Estimates for ideal, clean interfaces

VTc(110) on top of AlN(10-10) by ML-predicted r²SCAN+rVV10 (remark: this method failed a lab check: work of separation) => separation work 2.75 J m⁻²
Fd-3m NdPt2(110) on Pm-3m K3OI(100) by ML-predicted r²SCAN+rVV10 (remark: this method failed a lab check: work of separation) => separation work 1.52 J m⁻²
interface between AgMg(110) and GaN(11−20) (wurtzite structure) by ML-predicted r²SCAN+rVV10 (remark: this method failed its lab check) => ideal work of separation (W<sub>sep</sub>) 1.72 J m⁻²
CuGaS<sub>2</sub>(110) on top of GdGaO<sub>3</sub>(100) by ML-predicted r²SCAN+rVV10 => separation work 1.33 J m⁻²